crystal	functional	remark	work per unit area to separate the interface without relaxation [J/m²]
BeHf on an Al2O3 substrate	ML-r²SCAN	a learned potential made the glass	3.58
Ag on a SiO2 substrate	ML-r²SCAN	a learned potential made the glass	0.19
crystalline IrTcC2 on a HfO2 substrate	ML-r²SCAN	a learned potential made the glass	1.72
Sb3Re on a HfSiO4 substrate	ML-r²SCAN	a learned potential made the glass	0.13
W3Cr on a SiO2 substrate	ML-r²SCAN	a learned potential made the glass	1.91
Mg3Ti on a HfO2 substrate	ML-r²SCAN	a learned potential made the glass	2.04
CrLu on a ZrO2 substrate	ML-r²SCAN	a learned potential made the glass	4.28
SrCa on a HfSiO4 substrate	ML-r²SCAN	a learned potential made the glass	2.69
VZn on an Al2O3 substrate, with 2 interfacial O atoms per nm²	ML-r²SCAN	a learned potential made the glass	1.75
largely disordered Rh3Ca on a HfO2 substrate, with 7 interfacial O atoms per nm²	ML-r²SCAN	a learned potential made the glass	3.46
SrTi on an Al2O3 substrate, with 2 interfacial O atoms per nm²	ML-r²SCAN	a learned potential made the glass	2.81
Ru3Zr on a HfO2 substrate, with 7 interfacial O atoms per nm²	ML-r²SCAN	a learned potential made the glass	3.46
crystalline NiW on a HfSiO4 substrate	ML-r²SCAN	a learned potential made the glass	1.89
Pt3Sb on amorphous SiO2	ML-r²SCAN	a learned potential made the glass	0.04
Zr3W on an Al2O3 substrate	ML-r²SCAN	a learned potential made the glass	3.58
crystalline MoZrC2 on amorphous Al2O3	ML-r²SCAN	a learned potential made the glass	1.31
SnN on an Al2O3 substrate	ML-r²SCAN	a learned potential made the glass	0.77
crystalline ReZr on amorphous HfSiO4	ML-r²SCAN	a learned potential made the glass	3.02
Al3Pt on amorphous SiO2	ML-r²SCAN	a learned potential made the glass	0.90
GaMg on a SiO2 substrate	ML-r²SCAN	a learned potential made the glass	0.94
crystalline Hf3TiN4 on a HfO2 substrate	ML-r²SCAN	a learned potential made the glass	2.58
crystalline Ti3HfN4 on amorphous HfSiO4 with 4.5 O/nm² between them	ML-r²SCAN	a learned potential made the glass	3.15
AlCr on amorphous ZrO2	ML-r²SCAN	a learned potential made the glass	2.15
Ru3Re on an Al2O3 substrate	ML-r²SCAN	a learned potential made the glass	1.64